Surrogate-model predictions

ML-predicted r2SCAN+rVV10 run on Rh(001) on N-ended Ti3AlN(001) (antiperovskite structure) (remark: this method has passed no lab check, and failed one on pairs that react) finished: reversible work per unit area to separate the interface into two free surfaces = 4.7 J/m^2
ML-predicted r2SCAN+rVV10 run on cubic Na(100) on top of rhombohedral GeTe(11-20) (remark: this method failed a lab check: work of separation) finished: work per unit area to separate the interface into two free surfaces = 0.9 J/m^2
ML-predicted r2SCAN+rVV10 run on AgMg(110) on TiN(110) (rock salt structure) (remark: this method has passed no lab check, and failed one on pairs that react) finished: reversible work per unit area to separate the interface into two free surfaces = 2.2 J/m^2
ML-predicted r2SCAN+rVV10 run on tetragonal SrWO4(112) on top of rhombohedral RbDyO2(10-14) finished: work per unit area to separate the interface into two free surfaces = 0.8 J/m^2
ML-predicted r2SCAN+rVV10 run on Pm-3n Nb3Ge(100) on I4/mmm Ca4As2O(001) (remark: this method failed a lab check: work of separation) finished: work per unit area to separate the interface into two free surfaces = 1.6 J/m^2
ML-predicted r2SCAN+rVV10 run on hexagonal TaSi2(10-11) on top of orthorhombic ZnO2H2(001) (remark: this method failed a lab check: work of separation) finished: work per unit area to separate the interface into two free surfaces = 1.5 J/m^2
ML-predicted r2SCAN+rVV10 run on W(110) [Im-3m] on top of cubic RbCaF3(100) (remark: this method failed a lab check: work of separation) finished: work per unit area to separate the interface into two free surfaces = 0.6 J/m^2
ML-predicted r2SCAN+rVV10 run on Fm-3m NbC(100) on Fd-3m C(111) (remark: this method failed a lab check: work of separation) finished: work per unit area to separate the interface into two free surfaces = 3.9 J/m^2
ML-predicted r2SCAN+rVV10 run on C2/m NbTe2(20-1) on C2 Ni5Ge3(110) finished: work per unit area to separate the interface into two free surfaces = 1.3 J/m^2
ML-predicted r2SCAN+rVV10 run on F-43m ScNiBi(110) on P3121 Te(10-10) finished: work per unit area to separate the interface into two free surfaces = 1.4 J/m^2
ML-predicted r2SCAN+rVV10 run on cubic PrMg2(111) on top of cubic GaN(111)A (remark: this method failed a lab check: work of separation) finished: work per unit area to separate the interface into two free surfaces = 3.5 J/m^2
ML-predicted r2SCAN+rVV10 run on hexagonal TaB2(10-11) on top of rhombohedral Ni3Se2(01-12) finished: work per unit area to separate the interface into two free surfaces = 1.5 J/m^2
ML-predicted r2SCAN+rVV10 run on Fe(110)/La2SiO5(−101) (X1 oxyorthosilicate type) stack (remark: this method failed a lab check: a work of adhesion's change between two substrates) finished: reversible work per unit area to separate the interface into two free surfaces = 1.3 J/m^2
ML-predicted r2SCAN+rVV10 run on Cd(0001)/SiO2(001) (α-cristobalite structure) stack (remark: this method failed a lab check: a work of adhesion's change between two substrates) finished: reversible work per unit area to separate the interface into two free surfaces = 0.9 J/m^2
ML-predicted r2SCAN+rVV10 run on Pca21 PtGeSe(010) on F-43m CdS(110) finished: work per unit area to separate the interface into two free surfaces = 0.4 J/m^2
ML-predicted r2SCAN+rVV10 run on cubic Rb2S(111) on top of orthorhombic Si2N2O(100) finished: work per unit area to separate the interface into two free surfaces = 0.8 J/m^2
ML-predicted r2SCAN+rVV10 run on I4/mcm Ir3Si(110) on C2/c Ta2O5(110) (remark: this method failed a lab check: work of separation) finished: work per unit area to separate the interface into two free surfaces = 1.6 J/m^2
ML-predicted r2SCAN+rVV10 run on cubic VRh3(100) on top of tetragonal TaMoN(001) finished: work per unit area to separate the interface into two free surfaces = 3 J/m^2
ML-predicted r2SCAN+rVV10 run on tetragonal Hf2Si(101) on top of hexagonal Hf3Al3C5(0001) finished: work per unit area to separate the interface into two free surfaces = 2.8 J/m^2
ML-predicted r2SCAN+rVV10 run on P63/mmc Ti3Al(0001) on P21/m ZrTe3(001) finished: work per unit area to separate the interface into two free surfaces = 1.9 J/m^2
ML-predicted r2SCAN+rVV10 run on Pt3Sn(111)/ZrSiO4(101) (zircon type) stack (remark: this method failed a lab check: a work of adhesion's change between two substrates) finished: reversible work per unit area to separate the interface into two free surfaces = 1.3 J/m^2
ML-predicted r2SCAN+rVV10 run on cubic ZnAl2O4(100) on top of cubic PtP2(100) finished: work per unit area to separate the interface into two free surfaces = 2.1 J/m^2
ML-predicted r2SCAN+rVV10 run on tetragonal BaO2(110) on top of trigonal La2O2Se(0001) finished: work per unit area to separate the interface into two free surfaces = 0.7 J/m^2
ML-predicted r2SCAN+rVV10 run on orthorhombic PdSe2(001) on top of orthorhombic LaYO3(001) finished: work per unit area to separate the interface into two free surfaces = 0.7 J/m^2
ML-predicted r2SCAN+rVV10 run on Fm-3m PtIn2(110) on Fddd TiGe2(001) finished: work per unit area to separate the interface into two free surfaces = 2.1 J/m^2
ML-predicted r2SCAN+rVV10 run on tetragonal MnPt(001) on top of cubic C(111) (remark: this method failed a lab check: work of separation) finished: work per unit area to separate the interface into two free surfaces = 4.8 J/m^2
ML-predicted r2SCAN+rVV10 run on orthorhombic IrSi(011) on top of hexagonal Ho(10-10) finished: work per unit area to separate the interface into two free surfaces = 4 J/m^2
ML-predicted r2SCAN+rVV10 run on hexagonal Mg(10-11) on top of cubic SrTiO3(110) (remark: this method failed a lab check: work of separation) finished: work per unit area to separate the interface into two free surfaces = 1.2 J/m^2
ML-predicted r2SCAN+rVV10 run on hexagonal RhTe(10-10) on top of cubic GeTe(100) (remark: this method failed a lab check: work of separation) finished: work per unit area to separate the interface into two free surfaces = 0.4 J/m^2
ML-predicted r2SCAN+rVV10 run on cubic ZrRu(111) on top of orthorhombic TlI(001) (remark: this method failed a lab check: work of separation) finished: work per unit area to separate the interface into two free surfaces = 1.6 J/m^2
ML-predicted r2SCAN+rVV10 run on P6/mmm TaB2(10-12) on Pm-3m Ni3Si(100) finished: work per unit area to separate the interface into two free surfaces = 5 J/m^2
ML-predicted r2SCAN+rVV10 run on hexagonal Cr2AlC(10-10) on top of hexagonal PtSn(10-11) finished: work per unit area to separate the interface into two free surfaces = 2.2 J/m^2